Approximate values from a learned model for materials that may not exist (not calculations)

Task: estimate the ML-r2SCAN result for Ba2PbSi6O12N2 (P1, triclinic).
Answer: bulk modulus 69 GPa

Task: estimate the ML-r2SCAN+rVV10 with HSE06 band edges result for a F-43m BAs(110)/F-43m BeS(100) junction.
Answer: valence offset (film less substrate) 2.04 eV

Task: estimate the ML-r2SCAN result for V4InSi3 (Pmna, orthorhombic).
Answer: estimated band gap 0.00 eV

Q: What does an ML model of a dielectric-dependent hybrid + spin-orbit coupling give for the junction between β-(Al0.75In0.25)2O3 and β-(Al0.25Ga0.75)2O3 grown on β-AlIn0.25Ga0.75O3(010) (remark: this method failed a lab check)?
A: The hole barrier from the first layer into the second is -0.32 eV.